| formula | space group | method | r2SCAN band gap with spin-orbit coupling [eV] |
|---|---|---|---|
| CsK₃ZnSb₂ | P6₃/mmc | ML-r2SCAN + SOC | 1.2 |